Li2SrCoO4 (I-42m) by ML-r2SCAN+U → effective mass of holes 4.5 m₀
InMgAgSe3 (P-4), (1 0 0) surface, from the bulk band edges by ML-DFT-r2SCAN → ionization energy 6.15 eV